monolayer GeSe on Y(0001); ML-r²SCAN+rVV10 with HSE06 band edges (remark: this method failed a lab check); electron barrier 1.00 eV
1L MoSSe (Se side down) supported on Ru(11-20); ML-r²SCAN+rVV10 with HSE06 band edges (remark: this method failed a lab check); electron barrier 1.02 eV
1L WSSe (S side down) supported on Mg(10-10); ML-r²SCAN+rVV10 with HSE06 band edges (remark: this method failed a lab check); electron barrier 0.30 eV
1L MoSSe (S side down) supported on WSi2(110); ML-r²SCAN+rVV10 with HSE06 band edges (remark: this method failed a lab check); electron barrier 0.44 eV